Estimated by a model fitted to DFT

- film of Nb6C5(110) (C2/m) on Zr2Si(211) (I4/mcm): ML-estimated r2SCAN+rVV10 work of separation 4.17 J/m^2
- film of WB2(10-12) (P63/mmc) on BaZnF4(110) (Cmc21): ML-estimated r2SCAN+rVV10 (remark: this method failed a lab check: work of separation) work of separation 1.31 J/m^2
- film of YZn(110) (Pm-3m) on AlAsO4(10-12) (P3121): ML-estimated r2SCAN+rVV10 (remark: this method failed a lab check: work of separation) work of separation 3.28 J/m^2
- film of TiGa3(101) (I4/mmm) on PrNbO4(22-1) (C2/c): ML-estimated r2SCAN+rVV10 (remark: this method failed a lab check: work of separation) work of separation 1.31 J/m^2